Machine-learning estimates, not calculations

Crystal; Method; Remark; Work of separation [J/m²]
P42/nmc HfO2(101) on P-6m2 InSe(0001); surrogate r2SCAN+rVV10; -; 0.31
film of chalcopyrite ZnSnSb2(100) on rhombohedral KLaS2(10-14); surrogate r2SCAN+rVV10; -; 0.3
film of fcc Au(111) on C15 YNi2(111); surrogate r2SCAN+rVV10; -; 3.18
Fe(110)/C-terminated Ti3AlC(001) stack; surrogate r2SCAN+rVV10; this method has passed no lab check, and failed one on pairs that react; 4.01
film of hexagonal Mg(10-10) on trigonal MgO2H2(0001); surrogate r2SCAN+rVV10; this method failed a lab check: work of separation; 0.31
film of enargite Cu3AsS4(110) on spinel ZnCr2O4(111); surrogate r2SCAN+rVV10; -; 0.9
P6422 TaSi2(10-11) on Im-3m Li(100); surrogate r2SCAN+rVV10; -; 2.1
film of rhombohedral NaYS2(0001) on tetragonal Ba2ZnN2(110); surrogate r2SCAN+rVV10; -; 0.61
film of rhombohedral AlF3(01-12) on c-BN(110); surrogate r2SCAN+rVV10; -; 0.57
film of hexagonal Dy(0001) on hexagonal Ho(10-11); surrogate r2SCAN+rVV10; -; 2.13
film of cubic Ge(111) on cubic CdF2(111); surrogate r2SCAN+rVV10; -; 0.53
P6/mmm YB2(10-10) on I4/mmm Bi2O2Se(101); surrogate r2SCAN+rVV10; this method failed a lab check: work of separation; 2.24
film of cubic CoO(100) on cubic LaN(100); surrogate r2SCAN+rVV10; -; 1.24
P4/nmm Ta2Se(001) on P-3m1 MgBr2(0001); surrogate r2SCAN+rVV10; this method failed a lab check: work of separation; 0.28
film of tetragonal V5Si3(100) on tetragonal HfH2(112); surrogate r2SCAN+rVV10; -; 3.26
film of cubic Ir(111) on orthorhombic K2S3(110); surrogate r2SCAN+rVV10; this method failed a lab check: work of separation; 1.21
film of C15 YNi2(100) on cubic PtAl(110); surrogate r2SCAN+rVV10; -; 3.3
film of cubic LaCd(111) on fcc Co(110); surrogate r2SCAN+rVV10; -; 3.01
film of cubic Ir(100) on tetragonal TaP(001); surrogate r2SCAN+rVV10; -; 6.27
film of cubic Fe4N(100) on bcc W(111); surrogate r2SCAN+rVV10; -; 5.64
film of β-W(110) on cubic GaAs(110); surrogate r2SCAN+rVV10; this method failed a lab check: work of separation; 2.68
P63/mmc MnBi(10-10) on Pm-3m VRh3(110); surrogate r2SCAN+rVV10; -; 3.08
film of α-V2C(010) on cubic AlAs(110); surrogate r2SCAN+rVV10; this method failed a lab check: work of separation; 2.53
film of tetragonal Si3Ge(110) [diamond structure (100)] on orthorhombic SrBi2Ta2O9(100); surrogate r2SCAN+rVV10; -; 3.06